β-Al0.75In0.25GaO3/β-(Al0.25Ga0.75)2O3 interface, strained to β-Ga2O3 (010) by an ML model of a dielectric-dependent hybrid+SOC (remark: this method failed a lab check) → conduction band offset of β-Al0.5Ga1.5O3 with respect to β-Al0.75In0.25GaO3 0.0 eV
β-(Al0.625Ga0.375)2O3/β-(In0.25Ga0.75)2O3 interface, strained to β-Al0.5Ga1.5O3 (−201) by an ML model of a dielectric-dependent hybrid+SOC (remark: this method failed a lab check) → conduction band offset of β-In0.5Ga1.5O3 with respect to β-Al1.25Ga0.75O3 -1.3 eV